Estimated by a model fitted to DFT

compound, space group, case, method, result
HfO2, Pca21, "diffusing Ni interstitials in charge state +1, polar orthorhombic", ML-predicted HSE06, activation energy for migration 1.71 eV
α-Al2O3, -, Ta in place of one Al atom beside C replacing an Al atom, surrogate HSE06, binding energy of the complex formed via C_Al(0) + Ta_Al(+1) → C_Al–Ta_Al(+1) 2.35 eV